Estimated by a model fitted to DFT

formula & space group & case & method & remark & result \\
\hline
zinc-blende GaAs & - & Ga on As's site next to interstitial C & ML-estimated HSE06 & - & binding energy evaluated at the conduction band's bottom 0.62 eV \\
4H-SiC & - & B_Si-Cr_Si complex & ML-predicted HSE06 & - & energy lowering upon pairing, B_Si(-1) + Cr_Si(0) → B_Si–Cr_Si(-1) 0.13 eV \\
β-Si3N4 & - & Ti on the Si sublattice as a nearest neighbour of the Ag_Si substitutional defect & ML-predicted HSE06 & - & Fermi-level-dependent binding energy at the conduction band's bottom -1.64 eV \\
Hf0.5Zr0.5O2 in hafnia's polar orthorhombic form, with Hf and Zr in alternate (001) planes & - & Sb substituting for Hf and the Y-on-Zr substitution side by side & estimated HSE06 & shallow levels aren't counted & location of ε(+1/0) above the valence band edge 0.47 eV \\
TaC & Fm-3m & Zr on the C site paired with a C vacancy, rock-salt & ML-estimated r2SCAN & - & migration barrier 6.04 eV \\
CoSi2 & Fm-3m & oxygen hopping via vacancies, fluorite-type, on Si's site, paired with a vacancy of Si & ML-estimated r2SCAN & - & migration energy 1.93 eV \\
Cu2O & Pn-3m & Sn migration by the interstitial mechanism, cuprite, charge +4 & ML-estimated r2SCAN & - & migration barrier 1.01 eV \\
diamond cubic elemental silicon & Fd3̄m & vanadium in an interstitial position complexed with vanadium in an interstitial position & estimated HSE & - & Eb (Fermi level at the valence band maximum, energy cost of separating the pair) -0.17 eV \\
β-Ga2O3 & - & beryllium in place of one gallium atom next to molybdenum in place of one gallium atom & estimated HSE06 & - & defect-pair binding energy for Be_Ga(-1) + Mo_Ga(0) → Be_Ga–Mo_Ga(-1) 0.09 eV \\
monoclinic ZrO2 & - & complex of a N atom occupying an O site and Sn on the Zr site & ML-HSE06 & shallow levels aren't counted & thermodynamic -1/-3 level above the valence band 4.61 eV \\
bulk hexagonal BN & - & Sb_B-Si_B pair & ML-HSE06 & - & energy lowering upon pairing, Sb_B(-1) + Si_B(-1) → Sb_B–Si_B(-2) 0.59 eV \\
zircon, ZrSiO4 & - & P_O substitutional defect and substitutional Ti on the Si site side by side & ML-predicted HSE06 & - & binding energy in the neutral charge state 0.38 eV \\
α-Al2O3 & - & Cu replacing an Al atom paired with Na at an Al site & estimated HSE06 & - & binding energy (positive if they attract) (Cu_Al(0) + Na_Al(-1) → Cu_Al–Na_Al(-1)) 0.92 eV \\
fcc Ag & - & vacancy-mediated O_Ag (V_Ag partner) & ML-predicted r2SCAN & - & migration energy 0.46 eV \\
wurtzite GaN & P63mc & Mo on the Ga sublattice adjacent to the Y_Ga substitutional defect & ML-HSE06 & shallow levels aren't counted & +1/0 level relative to the VBM 2.52 eV \\
diamond-cubic Ge & Fd-3m & Br_Ge-H_i pair & ML-HSE06 & shallow levels aren't counted & depth of the +2/+1 level below the CBM 0.37 eV \\
ferroelectric orthorhombic HfO2 & - & W_Hf substitution beside a tin atom occupying a hafnium site & ML-HSE06 & shallow levels aren't counted & transition level below conduction band (0/-2) 1.44 eV \\
Si2N2O & Cmc21 & Nb substituting for Si immediately neighbouring an interstitial N atom & ML-HSE06 & - & pair binding energy (Nb_Si(+1) + N_i(-1) → Nb_Si–N_i(0)) 2.16 eV \\
alpha-quartz SiO2 & - & Br_O-Cu_i complex & surrogate HSE06 & - & pair binding energy (Br_O(-1) + Cu_i(+1) → Br_O–Cu_i(0)) 2.49 eV \\
wurtzite AlN & - & complex of Sc in place of one Al atom and Zr at an Al site & estimated HSE06 & shallow levels aren't counted & ε(0/-1) referenced to the valence band edge 5.01 eV \\
bulk 2H-WSe2 & - & Fe on interstitial sites, q = +1 & estimated HSE06 & - & diffusion barrier 0.81 eV \\
bixbyite In2O3 & - & Si substituting for O directly beside substitutional Ge on the In site & ML-estimated HSE06 & shallow levels aren't counted & depth of the +1/0 level below the CBM 0.44 eV \\
cubic ZnS & - & germanium on the zinc site next to magnesium on the zinc site & surrogate HSE06 & - & stabilization energy of the pair in Ge_Zn(0) + Mg_Zn(0) → Ge_Zn–Mg_Zn(0) 0.15 eV \\
diamond & - & nearest-neighbour configuration of P occupying one C site and K at an interstitial site & ML-predicted HSE06 & shallow levels aren't counted & thermodynamic 0/-1 level above the valence band 4.98 eV \\
zinc-blende InP & F-43m & complex of Lu on the In sublattice and Cd at a site normally held by In at nearest-neighbour separation & ML-HSE06 & - & binding energy (positive if they attract) (between neutral defects) 0.01 eV \\
Y2O3 & Ia-3 & Cd interstitial in the +2 charge state, bixbyite & ML-HSE06 & - & long-range migration barrier 1.09 eV \\
hafnon (HfSiO4) & - & complex of La on the Hf site and a V_Hf vacancy & ML-predicted HSE06 & shallow levels aren't counted & transition level for -1/-3 relative to the VBM 2.02 eV \\
zinc-blende SiGe & - & pair made of a Sn-for-Ge substitution and vanadium at an interstitial site, an ordered alloy & ML-predicted HSE & - & binding energy of the complex (positive if bound) for $\mathrm{Sn_{Ge}}^{0}$ + $\mathrm{vanadium_{i}}^{0}$ → ($\mathrm{Sn_{Ge}}$-$\mathrm{vanadium_{i}}$)$^{0}$ 0.14 eV \\
tungstenite (WS2) & P63/mmc & one N atom in place of a host S atom directly beside one Fe atom in place of a host W atom & estimated HSE06 & - & Fermi-level-dependent binding energy at mid-gap 0.03 eV \\
CaF2 & Fm-3m & interstitial Si atoms in charge state +2, fluorite-type & surrogate r2SCAN & - & hopping barrier for long-range diffusion 1.43 eV \\
TiC & Fm-3m & vacancy-mediated Zn diffusion, rock-salt, on Ti's site, paired with a vacancy of Ti & ML-estimated r2SCAN & - & diffusion barrier 4.91 eV \\
GeO2 & - & interstitially diffusing S with charge +2, rutile & ML-HSE06 & - & hopping barrier for long-range diffusion 1.5 eV \\